Surrogate-model predictions

Calculations on the P6/mmm YSi2 (10-10)/I-42d CuGaTe2 (110) interface with surrogate r2SCAN+rVV10 (remark: this method failed a lab check: work of separation) yield a work of separation of 0.8 J/m².
Calculations on the Fd-3m YNi2 (111)/P6222 TaGe2 (0001) interface with surrogate r2SCAN+rVV10 yield a work of separation of 3.3 J/m².
With surrogate r2SCAN+rVV10, we obtain for Pm-3m LaCd(100) on Pna21 MgGeN2(100) (remark: this method failed a lab check: work of separation) a work of separation of 2.6 J/m².
Calculations on Al (111) deposited on Al-terminated 211 MAX-structured Nb2AlC (0001) with surrogate r2SCAN+rVV10 (remark: this method has passed no lab check, and failed one on pairs that react) yield a work of separation of 2.4 J/m².
With surrogate r2SCAN+rVV10, we obtain for the Cmcm CrB (111)/P6/mmm ThNi2 (10-11) interface a work of separation of 3.7 J/m².
With surrogate r2SCAN+rVV10, we obtain for P63/mmc Ru(0001) on P3121 GaPO4(10-10) (remark: this method failed a lab check: work of separation) a work of separation of 1.2 J/m².
Calculations on the Pm-3m RuAl (111)/Pnma GeS (100) interface with surrogate r2SCAN+rVV10 (remark: this method failed a lab check: work of separation) yield a work of separation of 3.2 J/m².
Calculations on Pm-3m RuAl(110) on Fd-3m Bi2Ir2O7(110) with surrogate r2SCAN+rVV10 yield a work of separation of 3.2 J/m².
Calculations on the Fm-3m Ir (111)/I4/mcm W2B (211) interface with surrogate r2SCAN+rVV10 yield a work of separation of 5.8 J/m².
Calculations on the Pm-3m ZrRu (110)/I41/amd WB (001) interface with surrogate r2SCAN+rVV10 yield a work of separation of 4.9 J/m².
Calculations on the Pm-3m RbAu (110)/P42/nmc ZrO2 (100) interface with surrogate r2SCAN+rVV10 yield a work of separation of 0.7 J/m².
With surrogate r2SCAN+rVV10, we obtain for the I-42d ZnSnAs2 (110)/Fm-3m K2SnCl6 (110) interface a work of separation of 0.3 J/m².